Estimates, from a fitted model

Each compound, then its ML-estimated elastic constant C11 [GPa]
NaCr2Ag3O8 | 85
NaZn2I5 | 21.5
CeFe6Co2C3Si2 | 314
K2Ag2GeSe2O10 | 74
cubic Cr2RuO8 (P213, #198) | 93
Tl2Ga | 48.3
Ag2Pd2F13 | 44.8
Er0.97Ho0.03 | 82
TlMnH3 | 65
NbTiV0.94Ni0.06 | 181
Sn0.5Pb0.5 | 55
Tl3H3N4 | 48.3
Y0.8Sm0.2S | 208
K0.8Rb0.2HF2 | 40.6
KSb(GeO3)3 | 116
AuZrTi | 197
Cu0.99Au0.01 | 170
AuSF | 40.6
La0.6Al0.4Sb | 100
Ni0.66Cu0.34 | 244
Lu0.92Zr0.08 | 83
Fm-3m Cs2SeBr6 | 19.2
KRbF2 | 62
LaRu4Bi12 | 123